## CuZn2(AsO4)2 (space group P-1)
ML-DFT (r2SCAN) results
Debye temperature of the mean phonon frequency: 734 K

## Sn3CoCl (space group Pmna, orthorhombic)
ML-r²SCAN+rVV10 results
Debye temperature of the mean phonon frequency: 262 K

## LiGdAuAl (space group F-43m)
ML-DFT (r2SCAN) results
Debye temperature of the mean phonon frequency: 331 K

## PtLaSi2 (space group Cmcm, orthorhombic)
ML-DFT (r2SCAN) results
Debye temperature of the mean phonon frequency: 368 K

## CrIn2F5 (space group P-1, triclinic)
ML-r²SCAN+U+rVV10 results
Debye temperature of the mean phonon frequency: 442 K

## K2Tc2H6PtO13 (space group R3m)
ML-r²SCAN+rVV10 results
Debye temperature of the mean phonon frequency: 1307 K

## LiSmGe (space group P-62m)
ML-DFT (r2SCAN) results
Debye temperature of the mean phonon frequency: 364 K

## Ti2BaSrGe2O10 (space group P21, monoclinic)
ML-DFT (r2SCAN) results
Debye temperature of the mean phonon frequency: 702 K

## FeLaSi (space group P4/nmm, tetragonal)
ML-DFT (r2SCAN) results
Debye temperature of the mean phonon frequency: 339 K

## Ca4TeSe3 (space group R3m, rhombohedral)
ML-DFT (r2SCAN) results
Debye temperature of the mean phonon frequency: 272 K

## Ir9Re5Sc6O40 (space group P-3m1, trigonal)
ML-DFT (r2SCAN) results
Debye temperature of the mean phonon frequency: 757 K

## Pb4Ca3SrBa4 (space group I4/mmm, tetragonal)
ML-DFT (r2SCAN) results
Debye temperature of the mean phonon frequency: 159 K

## CdAl2TeO6 (space group C2/c)
ML-DFT (r2SCAN) results
Debye temperature of the mean phonon frequency: 766 K

## FeMnLiP3O12 (space group P21, monoclinic)
ML-r²SCAN+U results
Debye temperature of the mean phonon frequency: 968 K

## CdK2F4 (space group I4/mmm, tetragonal)
ML-DFT (r2SCAN) results
Debye temperature of the mean phonon frequency: 334 K

## PdB3 (space group Pm-3m, cubic)
ML-DFT (r2SCAN) results
Debye temperature of the mean phonon frequency: 922 K

## Nb3Y3Ca8Ge2O24 (space group P1, triclinic)
ML-DFT (r2SCAN) results
Debye temperature of the mean phonon frequency: 650 K

## SnCo12Mn12Ge4 (space group Cmmm, orthorhombic)
ML-DFT (r2SCAN) results
Debye temperature of the mean phonon frequency: 400 K

## Cr3Ge34Te7Se3 (space group P21, monoclinic)
ML-DFT (r2SCAN) results
Debye temperature of the mean phonon frequency: 304 K

## Mg6Se5Te (space group P31, trigonal)
ML-DFT (r2SCAN) results
Debye temperature of the mean phonon frequency: 349 K

## DyPSe4 (space group I41/acd)
ML-DFT (r2SCAN) results
Debye temperature of the mean phonon frequency: 324 K

## FeInYSr2Se6S (space group Imm2, orthorhombic)
ML-r²SCAN+rVV10 results
Debye temperature of the mean phonon frequency: 260 K

## TiLaNaO4 (space group Cmc21, orthorhombic)
ML-DFT (r2SCAN) results
Debye temperature of the mean phonon frequency: 594 K

## Cr2Al3Y3O12 (space group Ia-3d, cubic)
ML-r²SCAN+U results
Debye temperature of the mean phonon frequency: 807 K

## TaCl2 (space group R3m, rhombohedral)
ML-r²SCAN+rVV10 results
Debye temperature of the mean phonon frequency: 418 K

## TiZr3O8 (space group P-1, triclinic)
ML-DFT (r2SCAN) results
Debye temperature of the mean phonon frequency: 730 K

## TlBiS3 (space group R3m, rhombohedral)
ML-r²SCAN+rVV10 results
Debye temperature of the mean phonon frequency: 275 K

## C4H14CaN8O6 (space group P-1)
ML-r²SCAN+rVV10 results
Debye temperature of the mean phonon frequency: 2113 K

## Fe5Ge3 (space group I4/mcm, tetragonal)
ML-DFT (r2SCAN) results
Debye temperature of the mean phonon frequency: 348 K

## Sc3PTe2 (space group C2/m, monoclinic)
ML-DFT (r2SCAN) results
Debye temperature of the mean phonon frequency: 336 K

## MnZn3Se4 (space group Pmn21, orthorhombic)
ML-r²SCAN+rVV10 results
Debye temperature of the mean phonon frequency: 293 K

## Bi2AlCrO6 (space group P21/c)
ML-r²SCAN+U results
Debye temperature of the mean phonon frequency: 629 K